# A fitted model's guesses for possibly hypothetical materials (not calculations)

According to ML-r²SCAN and r²SCAN+rVV10, Li<sub>2</sub>MgSiSe<sub>4</sub> [Pmn2<sub>1</sub>, orthorhombic] has an optical dielectric constant of 4.51.

According to ML-HSE, YSc<sub>3</sub>Ga<sub>4</sub>Co<sub>4</sub>O<sub>16</sub> [P2<sub>1</sub>/c, monoclinic] has an optical dielectric constant of 3.98.

At the ML-HSE level, RhBr<sub>3</sub> [R-3, rhombohedral] shows an optical dielectric constant of 5.65.

At the ML-HSE level, VO2F [Pnma] shows an optical dielectric constant of 3.69.